According to ML-DFT-r2SCAN, hexagonal V2CdN [P63/mmc, no. 194] has an E of 230 GPa.